Surrogate-model predictions

Q: What does surrogate hybrid DFT (HSE06) give for the complex formed by a tungsten-on-gallium substitution and a niobium-on-gallium substitution in IGZO (InGaZnO₄) in P2/m, #10 (an ordered alloy) (remark: shallow levels aren't counted)?
A: The transition level above valence band (+3/+2) is 2.81 eV.

Task: estimate the ML-estimated hybrid DFT (HSE06) result for S on O's site next to Si on O's site in beta-Ga2O3 in C2/m (remark: shallow levels aren't counted).
Answer: transition level above valence band (+4/+2) 1.9 eV

Q: What does ML-hybrid DFT (HSE06) give for the complex formed by copper at an interstitial site and a calcium-on-hafnium substitution in hafnia (HfO₂) in Pca2₁, #29 (remark: shallow levels aren't counted)?
A: The transition level above valence band (-1/-3) is 5.21 eV.

Task: estimate the surrogate hybrid DFT (HSE06) result for Sb on Zn's site next to interstitial Li in ZnTe in F-43m (remark: shallow levels aren't counted).
Answer: transition level above valence band (+2/+1) 0.85 eV

Task: estimate the ML-predicted hybrid DFT (HSE06) result for the complex formed by a scandium-on-aluminum substitution and a nitrogen-on-oxygen substitution in θ-aluminum oxide in C2/m, #12 (remark: shallow levels aren't counted).
Answer: transition level above valence band (+1/0) 1.42 eV

Q: What does ML-hybrid DFT (HSE06) give for the complex formed by nickel at an interstitial site and a boron-on-carbon substitution in 4H-silicon carbide in P6₃mc, #186 (remark: shallow levels aren't counted)?
A: The transition level above valence band (0/-1) is 1.87 eV.

Task: estimate the ML-predicted hybrid DFT (HSE06) result for the complex formed by a titanium-on-hafnium substitution and a calcium-on-zirconium substitution in ordered Hf₀.₅Zr₀.₅O₂ in Pc, #7 (an ordered alloy) (remark: shallow levels aren't counted).
Answer: transition level above valence band (+1/0) 0.58 eV

Task: estimate the ML-predicted hybrid DFT (HSE06) result for Cl on S's site next to Ga on W's site in 2H-WS2 in P63/mmc (remark: shallow levels aren't counted).
Answer: transition level above valence band (-1/-2) 0.62 eV